Every entry in this file is a machine-learned estimate of what the listed functional would return, not a calculated or measured result. Some random noise has been added.

For the defect-pair binding energy (all species neutral, positive for attraction) of substitutional H on the Se site paired with an adsorbed Zr atom at nearest-neighbour distance in monolayer WSe2, ML-HSE06 yields 2.2 eV.
In the ML-HSE06 description of Bi on O's site next to interstitial Zn in hexagonal La2O3 (P-3m1), the binding energy (positive if they attract) (between neutral defects) is 3.6 eV.
The ML-HSE06 result for the pairwise binding energy of the nearest-neighbour configuration of one H atom in place of a host Se atom and the B adatom in monolayer WSe2 (remark: all defects neutral) is 3.4 eV.
Property: E$_{bind}$ (energy released on pairing) for neutral pair from neutral constituents; system: the Hf–Li complex (Hf$_{Al}$–Li$_{i}$) in zinc-blende AlAs (F$\bar{4}$3m); ML-HSE06 value: 0.24 eV.
Modelling P on S's site next to interstitial N in zinc-blende ZnS (F-43m) with ML-HSE06, one finds that the pair binding energy (neutral pair from neutral constituents, positive = bound) is 2.4 eV.
For H on the As site neighboring Al on the B site in zinc-blende BAs, the binding energy of the complex for neutral pair from neutral constituents (> 0 is attractive) expected from ML-HSE06 is 1.73 eV.
Next is monolayer MoSe2 in which the Mo monovacancy has captured an adsorbed Co atom, where ML-HSE06 puts the neutral-pair binding energy at 4.8 eV.
Result for a Zn_Si-Ni_i pair in 4H-SiC (P63mc), ML-HSE06 level, pair binding energy (positive means attraction) for neutral defects: 3.22 eV.
System: the Ag_Ga–Ti_Ga pair in wurtzite gallium mononitride (No. 186); functional: ML-HSE06; binding energy (positive = bound) for neutral pair from neutral constituents: 3.2 eV.
What does ML-HSE06 give for the E<sub>b</sub> (> 0 is attractive) for neutral pair from neutral constituents of a vacancy of O next to Si on La's site in hexagonal La2O3 (P-3m1)? 0.4 eV.
